Estimates, from a fitted model

Near room temperature, the ML-estimated workfunction of GaB₂ is 5.2 eV.